Machine-learning estimates, not calculations

the TiW(110) [bcc (110)]/monoclinic Al₂O₃(100) interface was studied in estimated r²SCAN+rVV10 (remark: this method failed a lab check: work of separation), where its ideal work of separation (W_sep) equals 1.2 J/m².
Within estimated r²SCAN+rVV10, the WC(112̄0)/NbSi₂(0001) interface is found to have an ideal work of separation (W_sep) of 4.3 J/m².
the Li-ended LiAlO₂(101) (γ-LiAlO2 type)–Ni(001) interface was studied in estimated r²SCAN+rVV10 (remark: this method failed a lab check: a work of adhesion's change between two substrates), where its separation work equals 1 J/m².
Ru(0001) on Si-ended CoSi(111) (FeSi structure) was studied in estimated r²SCAN+rVV10 (remark: this method has passed no lab check, and failed one on pairs that react), where its separation work equals 4.4 J/m².
the In(101)/SrTiO₃(100) interface was studied in estimated r²SCAN+rVV10 (remark: this method failed a lab check: work of separation), where its ideal work of separation (W_sep) equals 0.7 J/m².
Cmcm TaB(010) on Pnnm CaBr2(110) was studied in estimated r²SCAN+rVV10 (remark: this method failed a lab check: work of separation), where its ideal work of separation (W_sep) equals 0.8 J/m².
Within estimated r²SCAN+rVV10, the CaMg₂Bi₂(0001)/YN(100) interface is found to have an ideal work of separation (W_sep) of 0.9 J/m².
Within estimated r²SCAN+rVV10, the Fe(111)/MgPd(110) interface is found to have an ideal work of separation (W_sep) of 2.5 J/m².
the Ti-ended Ti₅Si₃(0001) (Mn5Si3 type)–RuAl(110) interface was studied in estimated r²SCAN+rVV10 (remark: this method has passed no lab check, and failed one on pairs that react), where its separation work equals 3.7 J/m².
Within estimated r²SCAN+rVV10, the Gd₂BiO₂(101)/BaTiF₆(011̄2) interface (remark: this method failed a lab check: work of separation) is found to have an ideal work of separation (W_sep) of 1.3 J/m².
the ThNi₂(101̄1)/HoMg(110) interface was studied in estimated r²SCAN+rVV10, where its ideal work of separation (W_sep) equals 2.5 J/m².
C2/c Ta2O5(100) on Cmc21 Si2N2O(100) was studied in estimated r²SCAN+rVV10, where its ideal work of separation (W_sep) equals 3.1 J/m².
Within estimated r²SCAN+rVV10, the Ni₃B(011)/Ti₂O₃(011̄2) interface is found to have an ideal work of separation (W_sep) of 2.6 J/m².
F-43m TaRuSb(100) on I-42d MgSiAs2(001) was studied in estimated r²SCAN+rVV10, where its ideal work of separation (W_sep) equals 2.3 J/m².
the TaN(101̄0) (P6̄m2)/ZnAl₂O₄(100) interface was studied in estimated r²SCAN+rVV10 (remark: this method failed a lab check: work of separation), where its ideal work of separation (W_sep) equals 1.7 J/m².
the Ir₂P(111)/Hf₅Te₄(110) interface was studied in estimated r²SCAN+rVV10, where its ideal work of separation (W_sep) equals 2 J/m².
Within estimated r²SCAN+rVV10, the LiTaO₃(101̄0) (lithium niobate type)–Ir(111) interface (remark: this method failed a lab check: a work of adhesion's change between two substrates) is found to have a separation work of 1.4 J/m².
Within estimated r²SCAN+rVV10, the SrMg₂N₂(0001)/BaI₂(001) interface is found to have an ideal work of separation (W_sep) of 0.4 J/m².
Within estimated r²SCAN+rVV10, P63/mmc Dy(0001) on F-43m ThNiSn(110) (remark: this method failed a lab check: work of separation) is found to have an ideal work of separation (W_sep) of 2.5 J/m².
Re(0001) on MoSi2(110) (molybdenum disilicide structure) was studied in estimated r²SCAN+rVV10 (remark: this method has passed no lab check, and failed one on pairs that react), where its separation work equals 4.7 J/m².
Within estimated r²SCAN+rVV10, the Pt₂Ge(101̄1)/Ti₅Si₄(101) interface is found to have an ideal work of separation (W_sep) of 4.2 J/m².
Within estimated r²SCAN+rVV10, the Pt₆Si₅(001)/TiAl₃(101) interface is found to have an ideal work of separation (W_sep) of 3.8 J/m².
the Ni₃Sn₄(001)/LaRu₂(100) interface was studied in estimated r²SCAN+rVV10, where its ideal work of separation (W_sep) equals 2.7 J/m².
Pm-3m NbO(100) on F-43m YPtSb(100) was studied in estimated r²SCAN+rVV10 (remark: this method failed a lab check: work of separation), where its ideal work of separation (W_sep) equals 2.2 J/m².